{"compound": "amorphous HfCaO3 on InGaAs2", "method": "ML-r2SCAN with hybrid band edges", "remark": "a learned potential made the glass; this method failed a lab check", "conduction band step from InGaAs₂ to HfCaO₃ [eV]": 2.88}
{"compound": "amorphous Er2Ba2O5 on GaN", "method": "ML-r2SCAN with hybrid band edges", "remark": "a learned potential made the glass; this method failed a lab check; 4f levels left out", "conduction band step from GaN to Er₂Ba₂O₅ [eV]": 1.24}
{"compound": "amorphous Y2O3 on monolayer WSe2", "method": "ML-r2SCAN with hybrid band edges", "remark": "a learned potential made the glass; this method failed a lab check", "conduction band step from WSe₂ to Y₂O₃ [eV]": 2.63}
{"compound": "Nd₀.₇Nb₀.₃O₁.₈/4H-SiC interface", "method": "ML-r2SCAN with hybrid band edges", "remark": "a learned potential made the glass; this method failed a lab check; 4f levels left out", "conduction band step from 4H-SiC to Nd₀.₇Nb₀.₃O₁.₈ [eV]": -0.08}
{"compound": "Al₀.₅Er₀.₅O₁.₀₉N₀.₂₇/GaP interface", "method": "ML-r2SCAN with hybrid band edges", "remark": "a learned potential made the glass; this method failed a lab check; 4f levels left out", "conduction band step from GaP to Al₀.₅Er₀.₅O₁.₀₉N₀.₂₇ [eV]": 1.31}
{"compound": "amorphous B2Sr2O5 on InAs", "method": "ML-r2SCAN with hybrid band edges", "remark": "a learned potential made the glass; this method failed a lab check", "conduction band step from InAs to B₂Sr₂O₅ [eV]": 3.71}
{"compound": "Y₀.₇N₀.₃O₁.₈/4H-SiC interface", "method": "ML-r2SCAN with hybrid band edges", "remark": "a learned potential made the glass; this method failed a lab check", "conduction band step from 4H-SiC to Y₀.₇N₀.₃O₁.₈ [eV]": 0.16}
{"compound": "Mg₀.₆Ti₀.₄O₁.₀₂N₀.₂₅/4H-SiC interface", "method": "ML-r2SCAN with hybrid band edges", "remark": "a learned potential made the glass; this method failed a lab check", "conduction band step from 4H-SiC to Mg₀.₆Ti₀.₄O₁.₀₂N₀.₂₅ [eV]": -0.31}